Machine-learning estimates, not calculations

1. HZO (Pc), $\mathrm{Sr_{Hf}}$-$\mathrm{Mn_{Hf}}$, alloy with ordered site occupancy: surrogate HSE06 hybrid DFT (remark: shallow levels aren't counted) transition level below conduction band (-3/-4) 2.29 eV
2. zinc-blende gallium phosphide (F-43m), $\mathrm{Ca_{i}}$ diffusion, q = +2: ML-estimated r2SCAN meta-GGA migration barrier 1.45 eV
3. ZrO2 (P21/c), Co migration by the interstitial mechanism, monoclinic, charge +1: ML-estimated r2SCAN meta-GGA migration barrier 2.81 eV
4. magnesium oxide (Fm-3m), $\mathrm{Cr_{i}}$-$\mathrm{V_{Mg}}$: estimated HSE06 hybrid DFT binding energy (positive if they attract) (v_Mg(-2) + Cr_i(+1) → v_Mg–Cr_i(-1)) 2.13 eV
5. wurtzite gallium nitride (P6$_{3}$mc), $\mathrm{Co_{i}}$-$\mathrm{C_{Ga}}$: estimated HSE06 hybrid DFT binding energy (positive if they attract) (between neutral defects) 1.58 eV
6. diamond-cubic germanium (Fd-3m), migration of the $\mathrm{Ni_{Ge}}$–$\mathrm{V_{Ge}}$ pair, q = 0: ML-predicted HSE06 hybrid DFT migration barrier 1.14 eV
7. hexagonal boron nitride, $\mathrm{Sc_{B}}$-$\mathrm{O_{N}}$: ML-estimated HSE06 hybrid DFT binding energy (positive if they attract) (between neutral defects) 2.94 eV
8. anatase TiO2 (I41/amd), Be on Ti's site next to interstitial Cr: ML-HSE06 hybrid DFT binding energy (positive if they attract) (Be_Ti(-2) + Cr_i(+1) → Be_Ti–Cr_i(-1)) 0.98 eV